{"compound": "Hf₃Mo₂O₁₂", "space_group": "P321, #150", "method": "ML-r2SCAN+rVV10", "shear modulus G [GPa]": 27.4}
{"compound": "Sr₄HfAl₂TaO₁₂", "space_group": "P1̄, #2", "method": "ML-r2SCAN", "shear modulus G [GPa]": 96}
{"compound": "Mn₃Zn₃Ag₂O₁₆", "space_group": "Pm, #6", "method": "ML-r2SCAN+U", "shear modulus G [GPa]": 39.9}
{"compound": "Ti₈C₃N₂", "space_group": "C2/m, #12", "method": "ML-r2SCAN", "shear modulus G [GPa]": 118}